Surrogate-model predictions

At the ML-predicted r2SCAN+rVV10 level, hexagonal Pr(0001) on top of trigonal GaPO₄(0001) (remark: this method failed a lab check: work of separation) shows a W_sep of 2.93 J/m^2.
At the ML-predicted r2SCAN+rVV10 level, tetragonal Ba₃SiO₅(001) on top of orthorhombic Ca₂Si(001) shows a W_sep of 0.68 J/m^2.
At the ML-predicted r2SCAN+rVV10 level, rhombohedral Al₆Ge₅(101̄1) on top of orthorhombic MgNb₂O₆(100) shows a W_sep of 1.5 J/m^2.
At the ML-predicted r2SCAN+rVV10 level, I4/mmm ZrAl3(001) on P63/mmc Ti2GaN(0001) shows a W_sep of 4.12 J/m^2.